# Surrogate-model predictions for real and hypothetical materials

1. hafnium tin zinc gallium oxide glass (Hf0.47Sn0.24Zn0.18Ga0.11O1.765): ML-r2SCAN+rVV10 (remark: a learned potential made the glass) formation energy -2.73 eV per atom
2. I4/mmm TiAl3(001) on Fm-3m BaTe(100): ML-r2SCAN+rVV10 (remark: this method failed a lab check) work of separation W_sep 0.95 J m⁻²
3. ScMn2P2 [No. 139]: ML-r²SCAN ΔE_f -0.85 eV per atom
4. CaAlCo6Si6Ge6 [No. 107]: ML-r²SCAN ΔE_f -0.24 eV per atom
5. Y3Ag4In2 [C2/m]: ML-r²SCAN ΔE_f -0.41 eV per atom
6. CsHgI3(100) [No. 127], from the bulk band edges: ML-r2SCAN+rVV10 IP 5.97 eV
7. Se-S-Ga-As glass (24 at.% S, 15 at.% Ga and 12 at.% As, balance Se): an ML model of a learned potential density ρ 3.88 g/cm3
8. amorphous Si54Ta46 oxynitride with 8% N: ML-r²SCAN (remark: a learned potential made the glass) estimated band gap E_g including band-tail states 3.19 eV
9. Ge/GaP0.3125Sb0.6875 on Ge(001): ML-HSE06 + spin-orbit coupling (remark: this method failed a lab check) band offset VBM(Ge) − VBM(GaP0.3125Sb0.6875) -0.14 eV
10. GaTiTaS6 [No. 102]: ML-r²SCAN compression modulus 53 GPa
11. ZnTe/GaSb0.25As0.75 heterojunction on In0.625Ga0.375As(001): ML-HSE06 + spin-orbit coupling (remark: this method failed a lab check) band offset VBM(ZnTe) − VBM(GaAs0.75Sb0.25) -0.30 eV
12. Sr4Zr3TiN8(01-11) [No. 156]: ML-PBEsol surface energy γ 1.00 J m⁻²